A machine-learned model estimated all of the following values to approximate the stated functional; they are not calculations or measurements. Some random noise has been added.

Result for delafossite-type PdCoO2(01-12) covered first with an amount of B equivalent to 3/4 ML and then with Pt(001) (remark: not checked against measurements), ML-r2SCAN level, work of separation (relaxed, with the impurity staying on whichever surface gives the lower energy): about 2.03 J/m².
In the ML-r2SCAN description of the Ta(110)/Ti2N(111) (anti-rutile structure) boundary decorated with Ti at a coverage of 0.62 ML (remark: not checked against measurements), the work of separation after relaxation is 2.8 J/m².
In this work, the impurity-modified work of separation for ZrO2(210) (polar orthorhombic hafnia structure) coated with Au(001), with Zr impurities at 2.6e14 cm⁻² at the boundary (remark: not checked against measurements) at the ML-r2SCAN level is 1.2 J/m².
For Ga(010) on SiC(11-20) (4H structure) with 7.5e14 atoms/cm² of F trapped beneath the film (remark: not checked against measurements), the film-substrate work of separation (including relaxation, with the impurity remaining on the surface where it is more stable) expected from ML-r2SCAN is 1.8 J/m².
The short answer is that the ML-r2SCAN+rVV10 work of separation (relaxed separated slabs minus the joined interface, per unit area, with the impurity on its preferred side) for the Au(001)/rock salt-type TiN(001) junction incorporating an amount of F equivalent to 1/3 ML (remark: this method has passed no lab check, and failed one on pairs that react) is 0.4 J/m2.
If you need the relaxed work of separation for Ca-ended orthorhombic perovskite-type CaTiO3(010) coated with Ag(111), with an amount of Cl equivalent to 0.93 ML at the boundary (remark: this method failed a lab check: a work of adhesion's change between two substrates), ML-r2SCAN+rVV10 gives 1.06 J/m².
In the ML-r2SCAN+rVV10 description of Cu(111)/Ti-ended TiB2(0001) (aluminium diboride structure) with N at a coverage of 0.46 ML between film and substrate (remark: this method has passed no lab check, and failed one on pairs that react), the separation energy per unit area (after relaxation, impurity kept on the side that minimizes the energy) is about 2.5 J/m².
